tetragonal O5SnSr4 (310) surface (space group I4, tetragonal), from the bulk band edges by ML-r²SCAN+rVV10 → E_vac − E_VBM 3.38 eV
HfPt3 contact to diamond (110) by ML-DFT (r2SCAN) → interfacial energy 4.73 J m-2
tetragonal Ni8Pd2Y (110) surface (space group I-4c2, tetragonal) by ML-RPBE → E_ads(H) from RPBE -0.61 eV
rhombohedral SrMnO3 (strontium manganite) (space group R-3m, rhombohedral), (01-12) face, from the bulk band edges by ML-r²SCAN+U → E_vac − E_VBM 5.26 eV